Q: What does ML-r2SCAN give for La8Zn7Co2Ag3 [P-4m2]?
A: The interband imaginary permittivity ε″ at 0.5 eV is 95.